# Values estimated by a neural network for known or invented materials (not first-principles results)

| formula | space group | case | theory | remark | result |
|---|---|---|---|---|---|
| hexagonal CoY₂La₄Te₅ | P6₃22 | - | ML-r2SCAN+rVV10 | - | predicted VBM–CBM gap 0.0 eV |
| triclinic Ni₆Te₄PdSe | P1̄ | Te/Pd site exchange, charge: 0 | ML-DFT-r2SCAN | - | site-exchange energy for two neighboring atoms 2.0 eV |
| La₀.₅Bi₀.₅Al₀.₅Sc₀.₅O₃/KTa₀.₅Nb₀.₅O₃, pseudomorphic on Sr₀.₅Pb₀.₅Zr₀.₂₅Ti₀.₇₅O₃(001) | - | - | an ML model of a dielectric-dependent hybrid + SOC | this method failed a lab check | conduction band step from La₀.₅Bi₀.₅Al₀.₅Sc₀.₅O₃ to KTa₀.₅Nb₀.₅O₃ -1.3 eV |
| Td-WTe₂–monolayer MoSi₂N₄ interface | - | - | ML-r2SCAN+rVV10 | - | ideal work of separation (unrelaxed) 0.3 J/m^2 |
| amorphous germanium-tellurium-sulfur (49 at.% Ge, 42 at.% Te and 9 at.% S) | - | - | ML-r2SCAN+rVV10 | a learned potential made the glass | volumetric mass density 5.3 g/cc |
| Fe₅Si₃ in contact with GaAs (110) | - | - | ML-r2SCAN with HSE06 band edges | this method failed a lab check | Schottky barrier height for electrons 0.5 eV |
| amorphous Al-doped GeO₂ (8 cation % Al) | - | - | ML-DFT-HSE06 | a learned potential made the glass | predicted gap with tail states 4.8 eV |
| YPd2Ga2 | I4/mmm | - | ML-DFT-PBEsol | - | elastic shear modulus 25 GPa |
| tetragonal HgGa₂Cd₃Cs₂Se₈ | I4̄2m | V_Se, at the defect's most favorable μ limit | ML-r2SCAN with HSE06 band edges | further charges may be stable | energy of defect formation with the Fermi level at the gap centre 1.3 eV |
| Cu(001) on Si-ended La2SiO5(010) (X1 oxyorthosilicate structure) | - | - | ML-r2SCAN+rVV10 with HSE06 band edges | - | Schottky barrier height for electrons 2.2 eV |
| monoclinic BiFe₄As₄N₃O₂₄ | C2 | calculated at 300 K | ML-r2SCAN+U | - | κ_lat without phonon-isotope scattering 1.4 W/(m K) |
| tetragonal CaLiSb | P4/nmm | - | ML-DFT-HSE06 | - | electronic dielectric constant 9 |
| Zr4Se5S | C2/m | (10-2) surface | ML-DFT-r2SCAN | - | surface energy per unit area 0.5 J/m^2 |
| I-42d CuBS2(101) on I41/amd HfSiO4(110) | - | - | ML-r2SCAN+rVV10 with HSE06 band edges | - | valence band step from HfSiO₄ to CuBS₂ 4.1 eV |
| amorphous La46Sr34Zr20 oxide | - | - | ML-DFT-r2SCAN | a learned potential made the glass | ε(0) 21 |
| monoclinic Ga₂Ag₂SSe₃ | C2 | - | ML-DFT-HSE06 | - | predicted VBM–CBM gap 1.6 eV |
| amorphous Ge61Al27Y12 oxynitride with 22% N | - | - | an ML model of a learned potential | - | volumetric mass density 3.9 g/cc |
| amorphous Ni60Si25Ca15 oxide | - | - | ML-r2SCAN with HSE06's shift | a learned potential made the glass; this method failed a lab check | predicted Tauc optical gap 4.5 eV |
| Pnma TiSi(001) on R-3m Sb2Te3(0001) | - | - | ML-r2SCAN+rVV10 with HSE06 band edges | this method failed a lab check | Schottky barrier height for electrons -0.3 eV |
| tetragonal Bi₂InO₄I | P4/mmm | calculated at 300 K | ML-DFT-r2SCAN | - | κ_lat without phonon-isotope scattering 5 W/(m K) |
| rhombohedral La₈As₃Se₅ | R3̄m | - | ML-r2SCAN+rVV10 | - | formation energy from the elements -2.2 eV atom⁻¹ |
| tetragonal Rh₄Ga₅Sr₃ | P4/mmm | - | ML-DFT-r2SCAN | without LO-TO splitting | ω_max(Γ) 255 cm-1 |
| tetragonal Ni₅CaP₂ | P4/nmm | - | ML-DFT-r2SCAN | - | ωp 3.1 eV |
| orthorhombic ZrSr₂O₄ | Pbam | - | ML-DFT-HSE06 | - | electronic dielectric constant 3.6 |
| hexagonal Fe | P6₃/mmc | dilute solid solution of rhodium | ML-DFT-r2SCAN | - | E_sol relative to the pure solute element -0.2 eV |
| amorphous silicon-arsenic-selenium (29 at.% Si, 39 at.% As and 32 at.% Se) | - | - | ML-r2SCAN+rVV10 | a learned potential made the glass | Young's modulus 24 GPa |
| body-centered cubic V | - | dilute solid solution of silicon | ML-DFT-r2SCAN | - | E_sol relative to the pure solute element -1.6 eV |
| amorphous Sn₂₂.₅Ta₄.₂In₃.₉W₂O₆₇.₄ | - | - | ML-r2SCAN with HSE06's shift | a learned potential made the glass; this method failed a lab check | predicted Tauc optical gap 3.1 eV |
| monoclinic In₂BaSb₄(0 0 1) surface | P2₁/c | - | ML-r2SCAN+rVV10 | - | ionisation energy 4.0 eV |
| triclinic C₁₂H₁₉NO₃ | P1 | - | ML-DD-r2SCANH with spin-orbit coupling | - | predicted VBM–CBM gap 8.0 eV |
| cubic GeF₄ | I4̄3m | - | ML-DFT-HSE06 | - | predicted VBM–CBM gap 8.0 eV |
| amorphous Cu49Zr33W18 | - | - | ML-DFT-r2SCAN | a learned potential made the glass; the modulus is about 15% above a fully relaxed glass's | Young's modulus 97 GPa |